Estimates, from a fitted model

Ga0.3In0.7P: ML-estimated band-gap energy = 1.74 electron-volts

Using Eu3AgS2O10? Its ML-estimated high-frequency dielectric constant is 4.2.

RT ML-estimated band gap of monoclinic Co(GeO)3 (P2_1, no. 4): 2.1 electron-volts

Per our discussion, Ba3As2S8 has an ML-estimated band gap of 2.21 eV.